formula	symmetry	functional	interband ε2 (0.5 eV)
La3CuMg2In3 intermetallic	P-62m, #189	ML-DFT (r2SCAN)	51